Machine-learning estimates, not calculations

film of niobium-tin(100) [Pm-3n] on zinc thiogallate (100) [I-4] | surrogate r2SCAN+rVV10 (remark: this method failed a lab check: work of separation) | interfacial work of separation 1.97 J m-2
film of carbon(111) [Fd-3m] on zinc sulfide (111)A [F-43m] | surrogate r2SCAN+rVV10 | interfacial work of separation 1.97 J m-2
film of molybdenum dioxide (101) [P4_2/mnm] on LaZn5(0001) [P6/mmm] | surrogate r2SCAN+rVV10 | interfacial work of separation 2.3 J m-2
film of platinum(100) [Fm-3m] on rubidium selenide (110) [Fm-3m] | surrogate r2SCAN+rVV10 (remark: this method failed a lab check: work of separation) | interfacial work of separation 1.39 J m-2